README: all listed values are machine-learned estimates of what the stated method would give and should not be cited as calculations or measurements. Some random noise has been added.

Turning to the TeC3V cluster in diamond-cubic Ge (Fd-3m) (remark: all defects neutral), the estimated HSE06 total binding energy amounts to 3.0 eV.
Evaluating the binding energy (positive if they attract) (between neutral defects) for S_Ge–B_Si in zinc-blende Si0.5Ge0.5 (an ordered alloy) with estimated HSE06 gives 1.7 eV.
For the binding energy (positive if they attract) (between neutral defects) for an Ag_i-Bi_Si pair in zincblende SiGe (ordered mixed crystal), the estimated HSE06 value is about -0.15 eV.
[estimated HSE06] The interstitial-to-cluster binding energy for the complex formed when the chromium interstitial joins the Ga3V complex in α-Ge (remark: all defects neutral) is about 2.8 eV.
Here the capture energy (drop in energy on adding one neutral interstitial to the neutral cluster) for diamond cubic elemental silicon containing one gold atom in an interstitial position attached to a complex of one vacancy and two C on adjoining lattice sites is given by estimated HSE06 as about 5.0 eV.
Note that the estimated HSE06 interstitial-to-cluster binding energy for an extra palladium atom between lattice sites added to the S3V cluster in Ge (remark: all defects neutral) is about 2.0 eV.
For the binding energy for neutral pair from neutral constituents (positive = bound) for the Au–S complex (Au_Si–S_i) in zinc-blende SiGe (an ordered alloy), the estimated HSE06 value is about 0.70 eV.
Based on estimated HSE06, the binding energy (positive if they attract) (between neutral defects) for the complex formed by In on a lattice site and N in an interstitial position in silicon is estimated at about 0.72 eV.
The estimated HSE06 data give the binding energy (positive if they attract) (between neutral defects) for Cd on Si's site next to Cu on Si's site in zinc-blende SiGe (F-43m, an ordered alloy) as 0.66 eV.
Checked the estimated HSE06 interstitial trapping energy for hydrogen at an interstitial site trapped by a vacancy whose nearest neighbours include three C in Ge (remark: all defects neutral) and got about 3.1 eV.
Property: pairing energy (neutral pair from neutral constituents, positive = bound); system: the Fe_{Si}–Oᵢ center in silicon-I; estimated HSE06 value: 0.13 eV.
What does estimated HSE06 give for the sequential binding energy (energy with which the preformed neutral cluster holds one further neutral interstitial) of an interstitial sulfur atom added to a vacant site bordered by one Mg in substitutional positions in diamond cubic silicon (Fd-3m)? 4.3 eV.
Estimated HSE06 E$_b$ (neutral defects, energy cost of separating the pair) for a pair made of N at an interstitial site and a N atom occupying a Si lattice site (N$_{\mathrm{i}}$–N$_{\mathrm{Si}}$) in zinc blende Si$_{0.5}$Ge$_{0.5}$ (F-43m, an ordered alloy): 1.3 eV.
